Predictions of a model fitted to DFT for known or invented materials (not calculations)

Calculations on NiV2As3 in C2/m, monoclinic with ML-r²SCAN yield a visible transmittance T_vis at a film thickness of 10 nm of 24.8 %.